Estimated by a model fitted to DFT

Calculations on the Al_Zr-Sr_Hf pair in Hf0.5Zr0.5O2 in hafnia's polar orthorhombic form, with Hf and Zr in alternate (001) planes with estimated HSE06 yield a binding energy of the pair in charge state 0 of 1.35 eV.
Calculations on F on O's site next to interstitial O in sapphire (Al2O3) with ML-predicted HSE06 yield a binding energy (positive if they attract) (F_O(+1) + O_i(+1) → F_O–O_i(+2)) of -0.21 eV.
Calculations on Ga in place of one Mg atom next to a Co atom at an interstitial site in MgO (Fm-3m) with ML-predicted HSE06 (remark: shallow levels aren't counted) yield a E(+4/+3) − E_VBM of 0.59 eV.
Calculations on mobile interstitial Ni [+1] in monoclinic HfO2 with ML-estimated HSE06 yield a rate-limiting migration barrier of 2.72 eV.
Calculations on a single B atom replacing C directly beside the H interstitial in cubic diamond (C) with ML-HSE06 yield a binding energy for E_F pinned at mid-gap of 0.96 eV.
With ML-predicted HSE06, we obtain for the first-neighbour pair formed by substitutional Br on the O site and Y occupying one Si site in α-quartz SiO2 a charge-conserving binding energy for Br_O(+1) + Y_Si(-1) → Br_O–Y_Si(0) of 2.18 eV.
With surrogate HSE06, we obtain for Hf in place of one Ga atom paired with a Li interstitial in beta-Ga2O3 an association energy for Hf_Ga(+1) + Li_i(+1) → Hf_Ga–Li_i(+2) of -0.39 eV.
Calculations on a complex of Te replacing a Si atom and a Li atom at an interstitial site in diamond cubic Si with surrogate HSE06 (remark: shallow levels aren't counted) yield a ε(+2/+1) referenced to the valence band edge of 0.34 eV.